Task: estimate the ML-DFT (r2SCAN) result for the (001) surface of ThSn2GeO8 (I-42m).
Answer: ionisation energy 7.3 eV

Task: estimate the ML-r2SCAN+rVV10 result for the LaGeSe<sub>3</sub>(11-20) surface (R-3).
Answer: ionisation energy 5.5 eV

Q: What does ML-DFT (r2SCAN) give for the (100) surface of KBa4Al2Fe8O18Br3 (P42nm)?
A: The ionisation energy is 5.0 eV.

Q: What does ML-DFT (r2SCAN) give for the MgSc(CN<sub>2</sub>)N(11-20) surface (R3m)?
A: The ionisation energy is 4.8 eV.

Task: estimate the ML-r2SCAN+rVV10 result for the NaScS<sub>2</sub>(0001) surface (R-3m).
Answer: ionisation energy 2.9 eV

Task: estimate the ML-DFT (r2SCAN) result for the Cs<sub>3</sub>VSe<sub>4</sub>(110) surface (I-43m).
Answer: ionisation energy 4.1 eV

Task: estimate the ML-DFT (LDA) result for the (110) surface of AlN (F-43m).
Answer: ionisation energy 5.9 eV

Q: What does ML-DFT (r2SCAN) give for the GdSc<sub>15</sub>O<sub>24</sub>(11-20) surface (R-3)?
A: The ionisation energy is 5.3 eV.